formula & functional & remark & result \\
\hline
AuIn2(111) contact to monolayer BiOCl & ML-r2SCAN+rVV10 with HSE06 band edges & this method failed a lab check & electron barrier -0.29 eV \\
Pnma TiB(001)/P-31m Li2ZrF6(10-10) interface, fit 2 & ML-r2SCAN+rVV10 & this method failed a lab check & work of separation 0.83 J/m² \\